Output of a DFT surrogate for materials that may not exist

amorphous Pb42Hf29Ti29 oxide by ML-DFT (r2SCAN) (remark: a learned potential made the glass) → static relative permittivity 22.7